Learned estimates of DFT results for possibly hypothetical materials.

GaAl3N4 (space group P-43m), substitutional Si on the Al site
functional: ML-DD-RSH-CAM
remark: further charges may be stable
transition level above valence band (+1/0): 5.35 eV

SrGe2O5 (space group P-1), substitutional La on the Sr site
functional: ML-HSE06
remark: further charges may be stable
transition level above valence band (+1/0): 4.33 eV

Ge (space group P63/mmc), Ir at a substitutional site
functional: ML-r2SCAN with HSE06 band edges
remark: further charges may be stable
transition level above valence band (+1/0): 0.02 eV

BaSm2PtO5 (space group P4/mbm), substitutional Zr on the Sm site
functional: ML-r2SCAN with HSE06 band edges
remark: further charges may be stable; 4f levels left out
transition level above valence band (+1/0): 2.82 eV

CsBe2P3O10 (space group C2/c), substitutional Ga on the Be site
functional: ML-r2SCAN with HSE06 band edges
remark: further charges may be stable
transition level above valence band (+1/0): 4.91 eV

AsSeF (space group P21/m), Se-on-F antisite
functional: ML-DD-RSH-CAM
remark: further charges may be stable
transition level above valence band (+1/0): 1.00 eV

Mg2HfO4 (space group C2/m), substitutional Sn on the Mg site
functional: ML-r2SCAN with HSE06 band edges
remark: further charges may be stable
transition level above valence band (+1/0): 3.66 eV

Ag2In2SeS3 (space group C2), substitutional Sr on the Ag site
functional: ML-r2SCAN+rVV10 with HSE06 band edges
remark: further charges may be stable
transition level above valence band (+1/0): 1.34 eV

AgCuCS3 (space group P21/c), substitutional Cr on the Cu site
functional: ML-r2SCAN with HSE06 band edges
remark: further charges may be stable
transition level above valence band (+1/0): 0.95 eV

BaScCuTe3 (space group Cmcm), Sc-on-Ba antisite
functional: ML-HSE06
remark: further charges may be stable
transition level above valence band (+1/0): 0.83 eV

BaB2Se6 (space group Cmce), substitutional Br on the Se site
functional: ML-r2SCAN with HSE06 band edges
remark: further charges may be stable
transition level above valence band (+1/0): 1.03 eV

RhSbSe (space group P213), H in an interstitial position
functional: ML-r2SCAN with HSE06 band edges
remark: further charges may be stable
transition level above valence band (+1/0): 1.12 eV

Zr3TiO8 (space group I-42m), substitutional Nb on the Zr site
functional: ML-HSE06
remark: further charges may be stable
transition level above valence band (+1/0): 3.87 eV

Na2Zr3Cu4Te6 (space group R3m), I on Te's site
functional: ML-r2SCAN+rVV10 with HSE06 band edges
remark: further charges may be stable
transition level above valence band (+1/0): 0.46 eV

Ba2P2Se6 (space group P21/c), Sb on Se's site
functional: ML-HSE06
remark: further charges may be stable
transition level above valence band (+1/0): 0.97 eV

SiTe2 (space group P21/c), substitutional Ni on the Si site
functional: ML-r2SCAN+rVV10 with HSE06 band edges
remark: further charges may be stable
transition level above valence band (+1/0): 0.11 eV